All results below come from a machine-learned surrogate that estimates what the named method would give; none is a calculation or measurement. Some random noise has been added.

For the interface between Sc(0001) and B-terminated ZrB₂(0001) containing F at an areal density of 4.9 nm^-2 (remark: not checked against measurements), the work of adhesion (energy per area to part the interface into relaxed surfaces, leaving the impurity where the energy is lower) at the surrogate DFT-r2SCAN level of theory is about 6.1 J m-2.
Here the work of separation (relaxed separated slabs minus the joined interface, per unit area, with the impurity on its preferred side) for Pb(001) bonded to Ta-terminated TaB₂(0001) with S at a dose of 1.2e15 cm^-2 in between (remark: not checked against measurements) is given by surrogate DFT-r2SCAN as 0.04 J m-2.
Surrogate DFT-r2SCAN | Pb(111) on RuB₂(110) with B at 7.3 atoms per nm² where the two meet (remark: not checked against measurements) | separation energy per unit area (after relaxation, impurity kept on the side that minimizes the energy) | about 1.1 J m-2
Applied to Cu(111) on Pd₂Si(101̄1) with Zr at 1/2 monolayer coverage trapped beneath the film (remark: not checked against measurements), surrogate DFT-r2SCAN gives the work of separation after relaxation as 3.2 J m-2.
With exchange and correlation described by surrogate r2SCAN+rVV10, the work of separation (relaxed separated slabs minus the joined interface, per unit area, with the impurity on its preferred side) for Pb(111)/MgO(110) with 4.7 atoms of O per square nanometre between film and substrate (remark: this method failed a lab check: a work of adhesion's change between two substrates) is about 1.1 J m-2.
With the surrogate r2SCAN+rVV10 functional, the work of separation (relaxed separated slabs minus the joined interface, per unit area, with the impurity on its preferred side) for RuO₂(100) covered first with Cr at a dose of 5.4e14 cm^-2 and then with Cu(111) (remark: this method has passed no lab check, and failed one on pairs that react) works out to about 1.82 J m-2.
Density functional theory with surrogate DFT-r2SCAN puts the relaxed interfacial work of separation for PtCoO₂(011̄2) coated with Ag(111), with 10.4 atoms/nm² of Cr at the boundary (remark: not checked against measurements) at 1.89 J m-2.
Here the relaxed work of separation (impurity left on the energetically preferred surface) for a layer of Cu(111) on a substrate of Y₂O₃(110) with 2.5 atoms of H per square nanometre sandwiched between them (remark: not checked against measurements) is given by surrogate DFT-r2SCAN as 1.0 J m-2.
For the Pd(001)/Sr-terminated SrSnO₃(010) boundary decorated with 12.3 F atoms per square nanometre (remark: not checked against measurements), we find the surrogate DFT-r2SCAN work of separation after relaxation to be about 1.4 J m-2.
Surrogate DFT-r2SCAN | Ag(111)/WB(112) with Ti at a dose of 3.5e14 cm^-2 between film and substrate (remark: not checked against measurements) | film-substrate work of separation (including relaxation, with the impurity remaining on the surface where it is more stable) | 2.0 J m-2
In this work, the work of separation after relaxation for the Ag(001)/PdCoO₂(011̄2) interface with 3.5e14 atoms/cm² of H (remark: this method has passed no lab check, and failed one on pairs that react) at the surrogate r2SCAN+rVV10 level is 1.4 J m-2.
The surrogate r2SCAN+rVV10 prediction for the work of separation of Mo(110)/NbB(111) with 2.9 atoms/nm² of O between film and substrate (remark: this method has passed no lab check, and failed one on pairs that react) is 4.0 J m-2.
Question: For Rh(111) on rutile-structured TiO₂(101) with Mn at 8.0 atoms per nm² between them (remark: this method failed a lab check: a work of adhesion's change between two substrates), what is the relaxed film-substrate work of separation in surrogate r2SCAN+rVV10? Answer: about 1.9 J m-2.
Property: work of adhesion (energy per area to part the interface into relaxed surfaces, leaving the impurity where the energy is lower); system: the AgMg(110)/CoSi₂(111) interface with 8.2e14 H atoms per square centimetre (remark: not checked against measurements); surrogate DFT-r2SCAN value: 1.0 J m-2.
We consider a layer of Al₃Sc(111) on a substrate of WSi-terminated W₅Si₃(110) with Mg at 3.7 atoms per nm² sandwiched between them (remark: not checked against measurements), for which the surrogate DFT-r2SCAN work of separation (relaxed separated slabs minus the joined interface, per unit area, with the impurity on its preferred side) is about 1.8 J m-2.
Checked the surrogate DFT-r2SCAN relaxed film-substrate work of separation for Sc₂O₃(110) coated with Sb(0001), with H at a dose of 7.3e14 cm^-2 at the boundary (remark: not checked against measurements) and got about 0.11 J m-2.
